formula, theory, mass per unit volume [g cm⁻³]
non-crystalline As₂₆S₇Te₆₇, an ML model of a learned potential, 5.39
non-crystalline Si₀.₆₄Mg₀.₂₅Al₀.₁₁O₁.₆₉₅, an ML model of a learned potential, 2.42
amorphous Ge25Te75, an ML model of a learned potential, 5.33
non-crystalline Al₁₆S₂₀Se₃₁Te₃₃, an ML model of a learned potential, 4.37
non-crystalline Ga₅Ge₂₂S₅₁Te₂₂, an ML model of a learned potential, 3.50
amorphous Sb12Si14Se74, an ML model of a learned potential, 4.06
non-crystalline As₉S₈₃Te₈, an ML model of a learned potential, 2.58
amorphous As66Al34 oxide, an ML model of a learned potential, 3.26
non-crystalline Al₀.₅₃Si₀.₄₃La₀.₀₄OxNy (N/(N+O) = 0.4), an ML model of a learned potential, 3.09
amorphous Ta47Sc26Al17Ti10 oxide, an ML model of a learned potential, 5.58
non-crystalline Si₀.₆₆Al₀.₂₆Sr₀.₀₈OxNy (N/(N+O) = 0.12), an ML model of a learned potential, 2.65
non-crystalline Al₀.₆₇Si₀.₂₅La₀.₀₈O₁.₆₂₅, an ML model of a learned potential, 3.08
amorphous Si85Mg12Ta3 oxide, an ML model of a learned potential, 2.41
non-crystalline Se₇₃Si₂₇, an ML model of a learned potential, 3.20
non-crystalline Al₅Ge₁₆Te₇₉, an ML model of a learned potential, 5.34
amorphous Ga44Se56, an ML model of a learned potential, 4.49
non-crystalline Si₀.₆₂Al₀.₂₃La₀.₁₅OxNy (N/(N+O) = 0.38), an ML model of a learned potential, 3.46
non-crystalline As₃₄Ge₂₃Se₃₂Te₁₁, an ML model of a learned potential, 4.57
amorphous Sr43Sc35Mg22 oxide, an ML model of a learned potential, 3.94
amorphous Si57Ti43 oxynitride with 37% N, an ML model of a learned potential, 3.29
non-crystalline As₂₇S₇₃, an ML model of a learned potential, 2.63
non-crystalline Si₀.₅Sr₀.₃₇Ta₀.₁₃O₁.₆₉₅, an ML model of a learned potential, 3.99
non-crystalline S₅₄Sb₈Si₂₀Te₁₈, an ML model of a learned potential, 2.90
amorphous Sb6Ta4Se85As5, an ML model of a learned potential, 4.39
non-crystalline Ge₁₂S₇₄Sb₁₄, an ML model of a learned potential, 2.93
non-crystalline Si₀.₆₅Ti₀.₃₅OxNy (N/(N+O) = 0.27), an ML model of a learned potential, 2.99
non-crystalline Ga₁₁S₂₈Sb₅₆Se₅, an ML model of a learned potential, 5.16
non-crystalline Si₀.₄₉Al₀.₄₈Ti₀.₀₃OxNy (N/(N+O) = 0.15), an ML model of a learned potential, 2.66
non-crystalline Si₀.₇₈Al₀.₁₇Sr₀.₀₅O₁.₈₆₅, an ML model of a learned potential, 2.37
non-crystalline Ge₄₄Se₁₀Te₄₆, an ML model of a learned potential, 5.30
non-crystalline As₁₀Ge₂₅Se₆₅, an ML model of a learned potential, 3.99
non-crystalline Sc₀.₈₂La₀.₁₂Ti₀.₀₆O₁.₅₃, an ML model of a learned potential, 4.24